Calculated results with some random noise added

crystal & symmetry & system & functional & remark & result \\
\hline
orthorhombic hafnium oxide (HfO$_2$) & Pca2$_1$, No. 29 & native O interstitial complexed with H in an interstitial position (O$_{\mathrm{i}}$–H$_{\mathrm{i}}$) & approximate hybrid DFT (HSE06) & - & binding energy of the complex (> 0 is attractive) for Fermi level at the conduction band minimum 0.6 eV \\
rock-salt magnesium oxide & - & O vacancy complexed with B incorporated on the Mg sublattice (V$_{\mathrm{O}}$–B$_{\mathrm{Mg}}$) & approximate hybrid DFT (HSE06) & B_Mg–v_O can rearrange into a lower defect & binding energy of the complex (> 0 is attractive) for B$_{\mathrm{Mg}}^{+}$ + V$_{\mathrm{O}}^{2+}$ ⇌ (B$_{\mathrm{Mg}}$-V$_{\mathrm{O}}$)$^{3+}$ 0.2 eV \\
HfZrO4 & Pc & W on Hf's site, an ordered alloy & approximate hybrid DFT (HSE06) & - & (+/0) CTL above the VBM 3.16 eV \\
β-Ga2O3 & C2/m & Be on Ga's site next to Cl on O's site & approximate hybrid DFT (HSE06) & - & (2+/+) CTL above the VBM 0.57 eV \\
4H-SiC & P63mc & B on C's site next to Mg on Si's site & approximate hybrid DFT (HSE06) & B_C–Mg_Si can rearrange into a lower defect & binding energy of the complex (> 0 is attractive) for neutral defects 1.57 eV \\
wurtzite gallium nitride & P6$_3$mc, No. 186 & As incorporated on the N sublattice complexed with Al incorporated on the Ga sublattice (As$_{\mathrm{N}}$–Al$_{\mathrm{Ga}}$) & approximate hybrid DFT (HSE06) & - & (2+/+) CTL above the VBM -0.67 eV \\
bixbyite In2O3 & Ia-3 & Mg on In's site next to Sn on In's site & approximate hybrid DFT (HSE06) & - & binding energy of the complex (> 0 is attractive) for Mg$_{\mathrm{In}}^{0}$ + Sn$_{\mathrm{In}}^{+}$ ⇌ (Mg$_{\mathrm{In}}$-Sn$_{\mathrm{In}}$)$^{+}$ 0.12 eV \\
alpha-alumina & - & Y incorporated on the Al sublattice complexed with Mg incorporated on the Al sublattice (Y$_{\mathrm{Al}}$–Mg$_{\mathrm{Al}}$) & approximate hybrid DFT (HSE06) & - & binding energy of the complex (> 0 is attractive) for Fermi level at the valence band maximum 0.08 eV \\